Surrogate-model predictions for materials that may not exist (not first-principles results):

According to ML-r2SCAN, Co3Zn [No. 64] has an elastic constant (C11) of 282 GPa.
According to ML-r2SCAN, ErPtGe [No. 62] has a density of 12.7 g/cm³.
At the ML-r2SCAN+rVV10 level, VHSe2 [No. 160] shows an electron density of states mass of 3.1 m_e.
At the ML-r2SCAN level, Dy9Sb5O5 [No. 85] shows a daylight through a 10 nm film of 46.0 %.
According to ML-r2SCAN+rVV10, Cs3SnF7 [No. 8] has a distance to the next valence band of 0.009 eV.
According to ML-r2SCAN+rVV10, Ir2VTe2 [No. 62] has a volume of 20.3 Å³/atom.
According to ML-DD-RSH-CAM, the point defect Au_V in AuV2AcS4 [No. 121] (remark: further charges may be stable) has a transition level below conduction band (0/-1) of 1.09 eV.
At the ML-r2SCAN level, Tc2Cu5As [No. 55] shows an interband ε2 (5 eV) of 8.13.